Estimates, from a fitted model

ML-estimated volume per atom [Å³]
LaErZn2P2O2 (space group P4mm), 17.27
Cs2CSe2S2O3F3, 22.1
Cd7NiO8, 12.81
KCdHCO3, 13.84
GaH6C6S2O2Cl2, 14.15
Zn3As4H24C6O12F2, 9.89
GdCd2Cu3Pb2O8, 13.84
PH9PtC3O2 (space group P21/c), 10.20
HgAu, 19.27
Mn3Fe2WS9, 18.78
MgAg2SnSe4, 26.7
Ba4NaAuO6, 17.77
Ba2GeTe5, 35.9
KSrAsSe4, 30.1
CaCr4Pd3O12 (space group Im-3), 10.02
TbSn0.98Mn0.02Ge, 23.2
Rb5Ba3Tb2Ga3Se13, 31.2
SnAsHO3, 14.54
Ho3Co3Ga2Si (space group P-62m), 17.58
AlCoC2N3F5, 13.09
Sm3InCoS7, 21.7
Gd4OsBr4, 28.9
ZrAsSi, 17.81
Ca2ZnIn2Se3S3, 25.6